Rough figures, taken from calculations and perturbed at random.

Based on approximate r2SCAN+rVV10, the work of separation for a PdCoO$_{2}$(01$\bar{1}$2)/CoSi(110) junction is estimated at 2.32 J/m².
The work of separation for a V$_{2}$MoO$_{8}$(010)/PtS(100) junction, according to approximate r2SCAN+rVV10, is 1.43 J/m².
What does approximate r2SCAN+rVV10 give for the work of separation of Fm-3m Mg2Sn(111) on P63/mmc LaSeF(0001)? 0.92 J/m².
With approximate r2SCAN+rVV10, the work of separation for a ScB$_{2}$(10$\bar{1}$1)/CaS(100) junction (remark: this method failed a lab check: work of separation) is about 0.78 J/m².
The work of separation that approximate r2SCAN+rVV10 assigns to a Co$_{2}$FeAl(100)/ThP(100) junction is about 3.37 J/m².
